ML estimates for real and hypothetical materials

Crystal, Functional, Remark, E_form [eV/atom]
amorphous Si76La11Ta8Ti5 oxide, ML-r2SCAN, a learned potential made the glass, -3.02
"melt-quenched amorphous silicon-arsenic-sulfur (15 at.% Si, 11 at.% As and 74 at.% S)", ML-r2SCAN+D3, a learned potential made the glass, -0.28
melt-quenched amorphous (Sn0.58Ge0.42)O2, ML-r2SCAN, a learned potential made the glass, -1.95
amorphous Sb87La13 oxynitride with 17% N, ML-r2SCAN, a learned potential made the glass, -1.69
melt-quenched amorphous Si25.9Al5.3Sc4.3O61.3N3.2, ML-r2SCAN, a learned potential made the glass, -2.90
amorphous Al64Si32La4 oxide, ML-r2SCAN, a learned potential made the glass, -3.08
amorphous Al57As37La6 oxide, ML-r2SCAN, a learned potential made the glass, -2.74
amorphous Ta48Ga35Sr17 oxide, ML-r2SCAN, a learned potential made the glass, -2.83
amorphous Si24Ge4S72, ML-r2SCAN+D3, a learned potential made the glass, -0.49
melt-quenched amorphous (Ti0.51Si0.49)O2, ML-r2SCAN, a learned potential made the glass, -2.95
melt-quenched amorphous (Ga0.65La0.35)2O3, ML-r2SCAN, a learned potential made the glass, -2.74
"melt-quenched amorphous gallium-germanium-arsenic-selenium (22 at.% Ga, 18 at.% Ge, 15 at.% As and 45 at.% Se)", ML-r2SCAN+D3, a learned potential made the glass, -0.31